# ML estimates for materials that may not exist (not first-principles results)

WLa<sub>2</sub>O<sub>6</sub> (No. 19), O vacancy hopping, ion charge: -2, path: the easiest | ML-r²SCAN on a learned potential's paths | migration barrier: 0.6 eV
CuSe2 (Pa-3), Cu migration by the vacancy mechanism, path: the easiest | ML-r²SCAN on a learned potential's paths | migration barrier: 1.0 eV
ZnRh<sub>6</sub>Ca<sub>3</sub>B<sub>2</sub> (No. 166), Rh vacancy hopping, path: the easiest | ML-r²SCAN on a learned potential's paths | migration barrier: 2.0 eV
SnSrO<sub>3</sub> (No. 221), Sr diffusing interstitially, ion charge: 2, path: the easiest | ML-r²SCAN on a learned potential's paths | migration barrier: 1.0 eV
Co<sub>4</sub>PrAs<sub>12</sub> (No. 204), Co vacancy hopping, path: the easiest | ML-r²SCAN on a learned potential's paths | migration barrier: 2.8 eV
KSrCO<sub>3</sub>F (No. 187), K vacancy hopping, ion charge: 1, path: the easiest | ML-r²SCAN on a learned potential's paths | migration barrier: 0.4 eV
SrCa2LaIr3O11 (P2/m), O migration by the vacancy mechanism, path: the easiest | ML-r²SCAN on a learned potential's paths | migration barrier: 1.5 eV
Al<sub>2</sub>P<sub>4</sub>S<sub>13</sub> (No. 2), Al vacancy hopping, ion charge: 1, path: the easiest | ML-HSE06 on a learned potential's paths | migration barrier: 1.2 eV